{"compound": "LaCoSO6", "space_group": "P312", "method": "ML-r²SCAN+U", "highest figure of merit for piezoelectric energy harvesting [GPa]": 4.3}
{"compound": "ScNb3O9", "space_group": "Cc", "method": "ML-r2SCAN meta-GGA", "highest figure of merit for piezoelectric energy harvesting [GPa]": 7.8}
{"compound": "Ra2HgSb2", "space_group": "Cmc21", "method": "ML-r²SCAN+rVV10 and r²SCAN", "highest figure of merit for piezoelectric energy harvesting [GPa]": 2.5}
{"compound": "ZnGaAlTe2Se2", "space_group": "P1", "method": "ML-r²SCAN+rVV10 and r²SCAN", "highest figure of merit for piezoelectric energy harvesting [GPa]": 0.1}
{"compound": "manganese cadmium vanadium oxide MnCdV4O12", "space_group": "C2, no. 5", "method": "ML-r²SCAN+U and HSE06", "highest figure of merit for piezoelectric energy harvesting [GPa]": 0.6}
{"compound": "wurtzite-stannite Cu2HgSiS4", "method": "ML-r2SCAN meta-GGA", "highest figure of merit for piezoelectric energy harvesting [GPa]": 2.3}
{"compound": "magnesium cadmium tin sulfide Mg4CdSnS6", "space_group": "P21, no. 4", "method": "ML-r2SCAN meta-GGA", "highest figure of merit for piezoelectric energy harvesting [GPa]": 2.3}
{"compound": "La2NHTe", "space_group": "I-4m2, no. 119", "method": "ML-r2SCAN meta-GGA", "highest figure of merit for piezoelectric energy harvesting [GPa]": 1.1}
{"compound": "defect chalcopyrite HgAl2Te4", "method": "ML-r²SCAN+rVV10 and r²SCAN", "highest figure of merit for piezoelectric energy harvesting [GPa]": 0.3}
{"compound": "ordered BeTe0.5Se0.5", "space_group": "I-42d, no. 122", "method": "ML-r2SCAN meta-GGA", "highest figure of merit for piezoelectric energy harvesting [GPa]": 1.0}
{"compound": "lanthanum titanium vanadium selenide LaTiVSe4", "space_group": "Cm, no. 8", "method": "ML-r²SCAN and PBEsol+U", "highest figure of merit for piezoelectric energy harvesting [GPa]": 1.7}
{"compound": "CsSrAsO3", "space_group": "P3, no. 143", "method": "ML-r²SCAN and PBEsol+U", "highest figure of merit for piezoelectric energy harvesting [GPa]": 0.8}
{"compound": "chromium titanium vanadium selenide CrTiVSe4", "space_group": "Cm, no. 8", "method": "ML-r²SCAN and PBEsol+U", "highest figure of merit for piezoelectric energy harvesting [GPa]": 0.7}
{"compound": "LaAsS4", "space_group": "P6222, no. 180", "method": "ML-r2SCAN meta-GGA", "highest figure of merit for piezoelectric energy harvesting [GPa]": 0.0}
{"compound": "cadmium zinc selenide Cd2ZnSe3", "space_group": "Imm2, no. 44", "method": "ML-r2SCAN meta-GGA", "highest figure of merit for piezoelectric energy harvesting [GPa]": 0.4}
{"compound": "Cs2VBiSb2F12", "space_group": "P1, no. 1", "method": "ML-r²SCAN+U+rVV10 and HSE06", "highest figure of merit for piezoelectric energy harvesting [GPa]": 1.9}
{"compound": "P2Te2O9", "space_group": "Cc, no. 9", "method": "ML-r2SCAN meta-GGA", "highest figure of merit for piezoelectric energy harvesting [GPa]": 1.4}
{"compound": "Ce(NO3)F", "space_group": "P-62c, no. 190", "method": "ML-r²SCAN+U and HSE06", "highest figure of merit for piezoelectric energy harvesting [GPa]": 2.8}
{"compound": "SrLaZrSnO6", "space_group": "P1, no. 1", "method": "ML-r²SCAN+U and HSE06", "highest figure of merit for piezoelectric energy harvesting [GPa]": 2.3}
{"compound": "aluminum zinc mercury telluride Al4ZnHgTe8", "space_group": "Pmn21, no. 31", "method": "ML-r²SCAN+rVV10 and r²SCAN", "highest figure of merit for piezoelectric energy harvesting [GPa]": 0.1}
{"compound": "In2Se2Te", "space_group": "I41md, no. 109", "method": "ML-r²SCAN+rVV10 and r²SCAN", "highest figure of merit for piezoelectric energy harvesting [GPa]": 0.3}
{"compound": "HgZnSi2As4", "space_group": "I-4, no. 82", "method": "ML-r2SCAN meta-GGA", "highest figure of merit for piezoelectric energy harvesting [GPa]": 0.2}
{"compound": "lutetium hafnium tantalum oxide LuHfTaO3", "space_group": "P-6, no. 174", "method": "ML-r2SCAN meta-GGA", "highest figure of merit for piezoelectric energy harvesting [GPa]": 3.3}
{"compound": "Cu2HgGeS4", "space_group": "I-42m, no. 121", "method": "ML-r2SCAN meta-GGA", "highest figure of merit for piezoelectric energy harvesting [GPa]": 1.7}
{"compound": "Cd2TeS", "space_group": "P3m1", "method": "ML-r²SCAN+rVV10 and r²SCAN", "highest figure of merit for piezoelectric energy harvesting [GPa]": 1.1}
{"compound": "indium aluminum phosphide In2AlP3", "space_group": "Cc, no. 9", "method": "ML-r2SCAN meta-GGA", "highest figure of merit for piezoelectric energy harvesting [GPa]": 0.0}
{"compound": "lanthanum gadolinium molybdenum oxide LaGdMoO6", "space_group": "P3m1, no. 156", "method": "ML-r2SCAN meta-GGA", "highest figure of merit for piezoelectric energy harvesting [GPa]": 2.3}
{"compound": "ScAs3O9", "space_group": "P41, no. 76", "method": "ML-r2SCAN meta-GGA", "highest figure of merit for piezoelectric energy harvesting [GPa]": 0.4}
{"compound": "SrNiTeO6", "space_group": "P312, no. 149", "method": "ML-r²SCAN+U", "highest figure of merit for piezoelectric energy harvesting [GPa]": 2.8}
{"compound": "In8Ag6Te3S12", "space_group": "C2, no. 5", "method": "ML-r²SCAN+rVV10 and r²SCAN", "highest figure of merit for piezoelectric energy harvesting [GPa]": 1.1}
{"compound": "Ga2Se5", "space_group": "Cmc21", "method": "ML-r²SCAN+rVV10 and r²SCAN", "highest figure of merit for piezoelectric energy harvesting [GPa]": 4.4}
{"compound": "rubidium silver tantalum sulfide RbAg2TaS4", "space_group": "Ama2, no. 40", "method": "ML-r²SCAN+rVV10 and r²SCAN", "highest figure of merit for piezoelectric energy harvesting [GPa]": 0.6}